crystal	space group	functional	conduction-band effective mass [m_e]
Fe$_{2}$W$_{3}$O$_{8}$	#36	ML-r²SCAN+U	6.5
TlAs$_{4}$O$_{6}$Br	#191	ML-r²SCAN+rVV10	0.65
RbCaGaF$_{6}$	#74	ML-DFT-r2SCAN	0.60
Tl$_{2}$InBSe$_{2}$S$_{2}$	#120	ML-r²SCAN+rVV10	0.42
Rb$_{3}$Mg$_{2}$CoF$_{9}$	#2	ML-r²SCAN+U	48
BaCuFeO$_{3}$	#107	ML-r²SCAN+U	4.1
C$_{16}$H$_{28}$F$_{2}$O$_{5}$	#1	ML-r²SCAN+rVV10	6.9
SrSi$_{6}$ON$_{8}$	#44	ML-DFT-r2SCAN	0.87
BaYBS$_{4}$	#12	ML-r²SCAN+rVV10	0.86
Rb$_{3}$Al$_{2}$SbTe$_{6}$	#12	ML-r²SCAN+rVV10	0.60
FeCoTe4Pb2O12	C2/c	ML-r²SCAN+U	7.9
Zn3Ga4Si2P12	P21/c	ML-DFT-r2SCAN	0.54
WFeS4	Cmm2, No. 35	ML-r²SCAN+rVV10	1.52
Rb$_{2}$NaCd$_{3}$Ga$_{3}$F$_{18}$	#13	ML-DFT-r2SCAN	0.56
CsGaP2	P21/c	ML-r²SCAN+rVV10	0.75
MnSc$_{2}$O$_{4}$	#74	ML-r²SCAN+U	1.24